| Compound | Symmetry | Method | Result |
|---|---|---|---|
| Mg3MnAlBiTeS4 | P4/nmm | ML-r²SCAN and r²SCAN+rVV10 | clamped-ion dielectric permittivity ε(∞) 8.0 |
| tetragonal barium tungstate | I4<sub>1</sub>/a, no. 88 | ML-r2SCAN | r2SCAN-calculated ε<sub>inf</sub> 3.2 |
| Mg3N2 | C2/m | ML-r2SCAN | clamped-ion dielectric permittivity ε(∞) 4.9 |
| orthorhombic GaGd<sub>3</sub>S<sub>6</sub> | Cmc2<sub>1</sub>, no. 36 | ML-HSE06, on the structure from r²SCAN | clamped-ion dielectric permittivity ε(∞) 5.8 |
| orthorhombic BaCuS<sub>3</sub>Tm | Cmcm, no. 63 | ML-r2SCAN | clamped-ion dielectric permittivity ε(∞) 6.0 |
| monoclinic Fe<sub>4</sub>H<sub>6</sub>C<sub>4</sub>Cl<sub>5</sub>O<sub>6</sub>F<sub>5</sub> | C2/c, no. 15 | ML-r²SCAN+U and HSE06 | clamped-ion dielectric permittivity ε(∞) 2.6 |
| monoclinic Ag<sub>2</sub>F<sub>4</sub>I<sub>2</sub>Zr | P2/c, no. 13 | ML-r²SCAN and r²SCAN+rVV10 | clamped-ion dielectric permittivity ε(∞) 3.9 |
| triclinic barium nickel pyrophosphate | P-1, no. 2 | ML-r²SCAN+U and HSE06 | clamped-ion dielectric permittivity ε(∞) 2.8 |